Surrogate-model predictions for real and hypothetical materials (not simulated directly):

At the ML-r2SCANh level, Ag₁₆Cd₇PdGe₈S₃₂ (P1) shows a density of 4.8 g/cm³.

According to ML-r²SCAN, Mg₄B₆O₁₂S (I4̄3m) has a vibrational free energy (200 K) of 106 meV/atom.

According to ML-r2SCAN+rVV10 shifted to the HSE06 gap, Na₃Sr₂US₆ (C2/m) has a predicted onset above band gap of 0.59 eV.

According to ML-r2SCAN+SOC, CaAl₂C₂ (P3̄m1) has a conduction spin splitting coefficient α of 0.000 eV Å.

At the ML-r2SCAN+SOC level, LiZr₂N₃ (Immm) shows a valence spin splitting coefficient α of 0.000 eV Å.

At the ML-r²SCAN level, ZnGa₂Cu (I422) shows a reflectance (650 nm) of 79 %.

At the ML-r²SCAN level, RhNi2 (I4/mmm) shows an elastic constant (C44) of 148 GPa.

At the ML-r2SCAN+U level, CoZrO3 (C2/c) shows a zero point energy of 63 meV/atom.